Output of a DFT surrogate for known or invented materials.

Formula  Symmetry  Case  Theory  Remark  Result
amorphous Ga7Ge7Se86  -  -  ML-r2SCAN+D3  a learned potential made the glass  ΔEf -0.1 eV atom⁻¹
ZnTe/In0.375Ga0.625Sb on AlAs0.875Sb0.125(001)  -  -  ML-HSE06+SOC  this method failed a lab check  valence-band edge of the first layer above that of the second layer -0.9 eV
Ca2F3  #15  -  ML-DFT (r2SCAN)  without LO-TO splitting  highest-frequency Γ mode without LO–TO splitting 383 cm-1
Tl(0001) on Sr-ended SrHfO3(101) (orthorhombic perovskite structure)  -  -  ML-r2SCAN+rVV10 with HSE06 band edges  -  barrier height ΦBn 2.7 eV
Sc3HfZn2  #123  -  ML-DFT (r2SCAN)  -  bulk modulus B0 80 GPa
amorphous Ba19Hf5Se76  -  -  ML-r2SCAN+rVV10  a learned potential made the glass  elastic modulus (E) 22 GPa
Zr2FeN  #11  neutral Fe vacancy defect (Vac_Fe), Fe-rich growth conditions  ML-DFT (r2SCAN)  -  defect formation energy 1.0 eV
Y0.9Ti0.1O1.55 on a Ga2AsP substrate  -  -  ML-r2SCAN with hybrid band edges  a learned potential made the glass; this method failed a lab check  conduction band offset (insulator minus the semiconductor) 1.4 eV
amorphous 75SiO2·20Ta2O5·5La2O3  -  -  ML-DFT (r2SCAN)  a learned potential made the glass  ΔEf -3.0 eV atom⁻¹
Ca6TeSe5  C2/m  -  ML-r2SCAN and r2SCAN+rVV10  -  static dielectric constant κ 11
K3Ag3Sb2  #205  -  ML-r2SCAN+rVV10  without LO-TO splitting  highest-frequency Γ mode without LO–TO splitting 188 cm-1
C6H10O5  #5  -  ML-r2SCAN+rVV10  -  effective mass of electrons 6 m_0